Estimates for ideal, clean interfaces

Compound & Functional & Remark & Result \\
\hline
Pm-3m VIr3(100) on P213 CoSi(100) & ML-predicted r2SCAN+rVV10 & - & ideal work of separation (W$_{sep}$) 5.01 J/m² \\
orthorhombic Pd$_3$B(001)/cubic Co$_2$MnSi(110) & ML-predicted r2SCAN+rVV10 & - & ideal work of separation (W$_{sep}$) 3.75 J/m² \\
cubic ScPt(111)/rhombohedral Y$_2$C(0001) & ML-predicted r2SCAN+rVV10 & - & ideal work of separation (W$_{sep}$) 2.67 J/m² \\
hexagonal WN(10$\bar{1}$0)/hexagonal perovskite Ba$_5$Ta$_4$O$_{15}$(0001) & ML-predicted r2SCAN+rVV10 & this method failed a lab check: work of separation & ideal work of separation (W$_{sep}$) 0.56 J/m² \\
cubic PbTiO$_3$(100)/orthorhombic SiS$_2$(110) & ML-predicted r2SCAN+rVV10 & - & ideal work of separation (W$_{sep}$) 0.37 J/m² \\
fcc Au(100)/tetragonal LaCuOSe(101) & ML-predicted r2SCAN+rVV10 & this method failed a lab check: work of separation & ideal work of separation (W$_{sep}$) 1.05 J/m² \\
film of Hf(0001) on WC-terminated W$_2$C(110) & ML-predicted r2SCAN+rVV10 & this method has passed no lab check, and failed one on pairs that react & separation work 5.26 J/m² \\
hexagonal AlB$_2$(10$\bar{1}$2)/trigonal BaZnO$_2$(01$\bar{1}$2) & ML-predicted r2SCAN+rVV10 & this method failed a lab check: work of separation & ideal work of separation (W$_{sep}$) 1.64 J/m² \\
cubic Ta$_3$Al$_2$C(100)/cubic TaN(100) & ML-predicted r2SCAN+rVV10 & - & ideal work of separation (W$_{sep}$) 3.95 J/m² \\
Fm-3m Au(100) on Pnna SnWO4(010) & ML-predicted r2SCAN+rVV10 & this method failed a lab check: work of separation & ideal work of separation (W$_{sep}$) 0.86 J/m² \\
TaN(10$\bar{1}$0) (P$\bar{6}$m2)/trigonal La$_2$O$_3$(0001) & ML-predicted r2SCAN+rVV10 & this method failed a lab check: work of separation & ideal work of separation (W$_{sep}$) 1.28 J/m² \\
hcp osmium(0001)/hexagonal barium nickelate (11-20) interface & ML-predicted r2SCAN+rVV10 & this method failed a lab check: work of separation & ideal work of separation (W$_{sep}$) 1.98 J/m² \\
orthorhombic YSi(010)/tetragonal Co$_2$B(101) & ML-predicted r2SCAN+rVV10 & - & ideal work of separation (W$_{sep}$) 3.25 J/m² \\
P63/mmc Ho(0001) on P63/mmc Ti3Al(0001) & ML-predicted r2SCAN+rVV10 & - & ideal work of separation (W$_{sep}$) 2.94 J/m² \\
tetragonal TaAs(001)/trigonal CaSb$_2$O$_6$(10$\bar{1}$2) & ML-predicted r2SCAN+rVV10 & this method failed a lab check: work of separation & ideal work of separation (W$_{sep}$) 2.89 J/m² \\
orthorhombic AlInN$_2$(110) [wurtzite (10-10)]/cubic NaCl(110) & ML-predicted r2SCAN+rVV10 & - & ideal work of separation (W$_{sep}$) 1.18 J/m² \\